Machine-learning estimates, not calculations

ML-estimated r2SCAN+rVV10 predicts that R-3m SnSb2Te4(0001) on Pbcn AlTaO4(001) has an interface separation energy of 0.27 J/m². ML-estimated r2SCAN+rVV10 gives Mo(110) on WSi2(101) (molybdenum disilicide structure) (remark: this method has passed no lab check, and failed one on pairs that react) a work of interfacial separation per unit area of 4.36 J/m². ML-estimated r2SCAN+rVV10 predicts that Ag(111) on YF3(010) (β-YF3 structure) (remark: this method failed a lab check: a work of adhesion's change between two substrates) has a work of interfacial separation per unit area of 0.39 J/m². ML-estimated r2SCAN+rVV10 gives rhombohedral AlF3 (0001) covered by L12 NbRh3 (111) (remark: this method failed a lab check: work of separation) an interface separation energy of 1.12 J/m². ML-estimated r2SCAN+rVV10 gives tetragonal BaAu2O4 (100) covered by orthorhombic AuSn4 (010) (remark: this method failed a lab check: work of separation) an interface separation energy of 2.09 J/m². ML-estimated r2SCAN+rVV10 predicts that orthorhombic BaCu2Se2 (100) covered by SnSe (010) (Cmcm) has an interface separation energy of 0.69 J/m². ML-estimated r2SCAN+rVV10 gives Fm-3m TaC(100) on Pm-3m LuMg(110) an interface separation energy of 2.72 J/m². ML-estimated r2SCAN+rVV10 predicts that CuPd (110) deposited on SiC (11−20) (4H type) (remark: this method failed its lab check) has a work of interfacial separation per unit area of 3.08 J/m². ML-estimated r2SCAN+rVV10 predicts that Cmcm YGe(001) on P63/mcm Sc5Ge3(10-10) has an interface separation energy of 2.27 J/m². ML-estimated r2SCAN+rVV10 predicts that trigonal HfS2 (0001) covered by rhombohedral Ge4As2Te7 (0001) has an interface separation energy of 0.26 J/m². ML-estimated r2SCAN+rVV10 gives Fm-3m Th(111) on Fm-3m PtSn2(111) an interface separation energy of 2.23 J/m². ML-estimated r2SCAN+rVV10 predicts that tetragonal HfSiS (001) covered by tetragonal Mo5Si3 (100) has an interface separation energy of 2 J/m².